Crystal  Symmetry  System  Functional  Energy of formation [eV]
CoP₄Ta₆  Cmcm, orthorhombic  neutral phosphorus-site vacancy, P-rich  ML-r²SCAN  2.93
Ag₂Ga₁₂Si₇  P6̄, hexagonal  neutral silver-site vacancy, Ag-rich  ML-r²SCAN  0.30
AsNi₃Te₄  I4̄2m, tetragonal  neutral nickel-site vacancy, Ni-rich  ML-r2SCAN+rVV10  0.38
Co3Pd  P63/mmc  neutral Co vacancy, Co-rich  ML-r²SCAN  1.53
Bi₁₁Mg₂Pb₁₃Zr₁₃  P1, triclinic  neutral zirconium-site vacancy, Zr-rich  ML-r²SCAN  0.22
CPbTh₂  C2, monoclinic  neutral carbon-site vacancy, C-rich  ML-r²SCAN  1.56
GeIn₇O₁₂  R3̄, rhombohedral  neutral oxygen-site vacancy, O-rich  ML-r²SCAN  3.54
Ta5WAs2  Immm  neutral As vacancy, As-rich  ML-r²SCAN  3.42